Machine-learning estimates, not calculations

## HfO2 (Pca21), defect pair of Sc substituting for Hf and As substituting for Hf
surrogate HSE06 results
remark: shallow levels aren't counted
(4−/2−) transition level above the valence band: 4.99 eV

## sapphire (Al2O3), defect pair of a vacancy on the Al sublattice and Cu substituting for Al
ML-predicted HSE06 results
remark: shallow levels aren't counted
(+/2+) double donor level above the valence band: 0.39 eV

## zinc-blende GaSb (F-43m), Ge on Ga's site next to In on Ga's site
ML-estimated HSE06 results
association energy for Ge_Ga^{+} + In_Ga^{0} → (Ge_Ga–In_Ga)^{+} (positive = bound): 0 eV

## AlN, defect pair of the Na interstitial and Si substituting for Al
ML-HSE06 results
association energy for Si_Al^{+} + Na_i^{+} → (Si_Al–Na_i)^{2+} (positive = bound): -0.55 eV

## m-ZrO2, defect pair of Hf substituting for Zr and Cl substituting for O
estimated HSE06 results
association energy for Cl_O^{0} + Hf_Zr^{0} → (Cl_O–Hf_Zr)^{0} (positive = bound): 0.09 eV

## α-quartz SiO2, defect pair of a vacancy on the O sublattice and Ag substituting for Si
estimated HSE06 results
association energy for Ag_Si^{-} + V_O^{0} → (Ag_Si–V_O)^{-} (positive = bound): 5.12 eV

## 2H-WSe2 (P63/mmc), defect pair of Te substituting for Se and C substituting for Se
ML-predicted HSE06 results
association energy for Fermi energy at the conduction band edge (positive = bound): 0.2 eV

## ordered zinc blende In0.5Ga0.5As, Nb_i migration, charge state +2
estimated r²SCAN results
migration barrier: 1.17 eV

## 3C-SiC, defect pair of Pt substituting for C and B substituting for Si
surrogate HSE06 results
association energy for B_Si^{-} + Pt_C^{0} → (B_Si–Pt_C)^{-} (positive = bound): 1.74 eV

## BeO (P63mc), Cl migration by the vacancy mechanism, wurtzite, on O's site, paired with a vacancy of O, charge +3
surrogate r²SCAN results
migration barrier: 2.8 eV

## Si2N2O (Cmc21), Na on Si's site next to interstitial H
ML-predicted HSE06 results
association energy for Na_Si^{0} + H_i^{+} → (Na_Si–H_i)^{+} (positive = bound): 1.73 eV

## wurtzite GaN (P63mc), Hf on Ga's site next to interstitial Li
ML-HSE06 results
association energy for neutral pair from neutral constituents (positive = bound): -0.39 eV

## cuprite Cu2O, Ar_i migration, charge state 0
ML-predicted r²SCAN results
migration barrier: 0.33 eV

## α-quartz GeO2, C_i migration, charge state +2
ML-estimated HSE06 results
migration barrier: 1.32 eV

## InGaZnO4 (P2/m), defect pair of the F interstitial and Hf substituting for Ga, an ordered alloy
estimated HSE06 results
association energy for Hf_Ga^{+} + F_i^{0} → (Hf_Ga–F_i)^{+} (positive = bound): 0.46 eV

## β-Ga2O3 (C2/m), O on Ga's site next to interstitial Ga
ML-predicted HSE06 results
association energy for O_Ga^{-} + Ga_i^{2+} → (O_Ga–Ga_i)^{+} (positive = bound): 5.16 eV

## ZnO, defect pair of the vanadium interstitial and Ga substituting for Zn
ML-predicted HSE06 results
association energy for Ga_Zn^{+} + vanadium_i^{2+} → (Ga_Zn–vanadium_i)^{3+} (positive = bound): -1.06 eV

## GaAs, defect pair of C substituting for Ga and Be substituting for Ga
ML-HSE06 results
association energy for Fermi energy at mid-gap (positive = bound): 0.25 eV

## hexagonal BN, Ru_i migration, charge state 0
ML-predicted HSE06 results
migration barrier: 0.37 eV

## Si, defect pair of the Fe interstitial and Ca at a substitutional site
estimated HSE06 results
association energy for Ca_Si^{-} + Fe_i^{0} → (Ca_Si–Fe_i)^{-} (positive = bound): 1.16 eV

## GaP, defect pair of the Li interstitial and Be substituting for Ga
ML-estimated HSE06 results
association energy for neutral pair from neutral constituents (positive = bound): 2.74 eV